Estimated by a model fitted to DFT

compound	functional	work of separation [J/m²]
rhombohedral Ca2AsI(10-11) on top of M'-GdTaO4(010)	surrogate r²SCAN+rVV10	0.55